# Estimates from a network trained on simulations (not simulated directly)

ML-r²SCAN run on Be3ILi4O12P3 (No. 218) finished: integrated intensity of the strongest infrared absorption band = 6375 km/mol
ML-r2SCAN+rVV10 and r2SCAN run on Al3InSe4 (No. 186) finished: integrated intensity of the strongest infrared absorption band = 894 km/mol
ML-r2SCAN+rVV10 and r2SCAN run on Al2BiAs (I-42d) finished: integrated intensity of the strongest infrared absorption band = 554 km/mol
ML-r²SCAN run on IKNiO6 (No. 2) finished: integrated intensity of the strongest infrared absorption band = 1303 km/mol
ML-r²SCAN run on Ba3CaBiO6 (C2) finished: integrated intensity of the strongest infrared absorption band = 1035 km/mol
ML-r2SCAN+rVV10 and r2SCAN run on AlO (No. 194) finished: integrated intensity of the strongest infrared absorption band = 820 km/mol
ML-r2SCAN+U and HSE06 run on B2O6TeTi (No. 12) finished: integrated intensity of the strongest infrared absorption band = 4461 km/mol
ML-r²SCAN run on Ca3O9Sb2Sr (No. 2) finished: integrated intensity of the strongest infrared absorption band = 950 km/mol
ML-r2SCAN+rVV10 and r2SCAN run on RbS2Tb (No. 166) finished: integrated intensity of the strongest infrared absorption band = 1134 km/mol
ML-r²SCAN run on S6SrTaV (No. 143) finished: integrated intensity of the strongest infrared absorption band = 1745 km/mol
ML-r2SCAN+rVV10 and HSE06 run on Cd14GeLiRbSe19U (No. 1) finished: integrated intensity of the strongest infrared absorption band = 508 km/mol
ML-r²SCAN run on CdCs2O2 (No. 60) finished: integrated intensity of the strongest infrared absorption band = 553 km/mol
ML-r2SCAN+rVV10 and r2SCAN run on Ca3CdS4 (No. 215) finished: integrated intensity of the strongest infrared absorption band = 1635 km/mol
ML-r2SCAN+U and HSE06 run on MnO6Sc2Ti (No. 14) finished: integrated intensity of the strongest infrared absorption band = 1550 km/mol
ML-r2SCAN+rVV10 and r2SCAN run on AtBr3Cs4 (No. 65) finished: integrated intensity of the strongest infrared absorption band = 119 km/mol
ML-r2SCAN+rVV10 and r2SCAN run on AlLiMgS4Zn (No. 32) finished: integrated intensity of the strongest infrared absorption band = 474 km/mol
ML-r2SCAN+rVV10 and r2SCAN run on Cs2SrICl3 (I4/mmm) finished: integrated intensity of the strongest infrared absorption band = 280 km/mol
ML-r²SCAN run on CrLa2S6V (No. 14) finished: integrated intensity of the strongest infrared absorption band = 899 km/mol
ML-r2SCAN+U and HSE06 run on BO4V (No. 63) finished: integrated intensity of the strongest infrared absorption band = 2815 km/mol
ML-r2SCAN+rVV10 and r2SCAN run on CdCsSe3Y (No. 63) finished: integrated intensity of the strongest infrared absorption band = 387 km/mol
ML-r2SCAN and PBEsol+U run on La2O8PdPt2 (No. 152) finished: integrated intensity of the strongest infrared absorption band = 2377 km/mol
ML-r2SCAN+rVV10 and PBEsol+U run on Cd3Cs2S7SnU (No. 69) finished: integrated intensity of the strongest infrared absorption band = 821 km/mol
ML-r²SCAN run on As2S7Zn2 (No. 5) finished: integrated intensity of the strongest infrared absorption band = 521 km/mol
ML-r2SCAN and PBEsol+U run on Mn2Se4Si (No. 166) finished: integrated intensity of the strongest infrared absorption band = 1166 km/mol